A fitted model's guesses for known or invented materials (not simulated directly).

| Formula | Space group | Case | Method | Remark | Result |
|---|---|---|---|---|---|
| NaTm(SO₄)₂ | P2₁/m | - | ML-r²SCAN | - | m_h 5.8 m₀ |
| Mn₂CuP₄O₁₃ | P1 | - | ML-r2SCAN+U | - | bulk modulus B_0 74 GPa |
| GaAsP (P content 12.5%)/AlAsP (P content 43.75%) grown on Si₀.₅Ge₀.₅(001) | - | - | ML-HSE06 + spin-orbit coupling | this method failed a lab check | hole barrier from the first layer into the second layer 0.77 eV |
| C8H8Br2NO2S | P-1 | - | ML-r2SCAN+rVV10 | - | estimated bandgap 3.10 eV |
| 1L ZrSe₂ supported on CoSi₂(111) | - | - | ML-r2SCAN+rVV10 | - | unrelaxed work of separation W_sep 0.69 J m⁻² |
| Sc₃Tl₄Zn₂Cr₃O₁₃ | P-1 | - | ML-HSE06, on the structure from r2SCAN | - | high-frequency dielectric constant (HSE06) 5.72 |
| La₂ScAlO₆ | P2₁/c | neutral O vacancy, O-rich | ML-r²SCAN | - | formation enthalpy 6.92 eV |
| Cu₂MnSiTe₄ | I-42m | - | ML-r2SCAN+rVV10 | - | effective mass of electrons 0.77 m₀ |
| Na3Zn4InF12 | Pmc21 | - | ML-r2SCAN+rVV10 | - | m_h 2.84 m₀ |
| Pt3Sn(111) on B-ended W2B(001) (CuAl2 structure) | - | - | ML-r2SCAN+rVV10 | this method failed a lab check | work of separation 3.38 J m⁻² |
| 56Y₂O₃·35Na₂O·9B₂O₃ glass | - | - | ML-r2SCAN+rVV10 | a learned potential made the glass | E 76 GPa |
| Ca₂CdMnSeS₃ | Cm | neutral Ca vacancy, Ca-rich | ML-r²SCAN | - | formation enthalpy 6.36 eV |